- h-BN monolayer/Ru(10-11) interface: ML-r2SCAN+rVV10 with HSE06 band edges (remark: this method failed a lab check) electron barrier 2.41 eV
- K(110) in contact with ZnF2(110) (rutile structure): ML-r2SCAN+rVV10 (remark: this method failed a lab check) work of separation 0.97 J/m²
- SrCaS2O8 (Pnma): ML-DFT-r2SCAN energy of formation -2.39 eV per atom
- Cu1 Hf1 S3 Tl1(100) surface (P21/m, monoclinic): ML-DFT-r2SCAN ionization potential 3.94 eV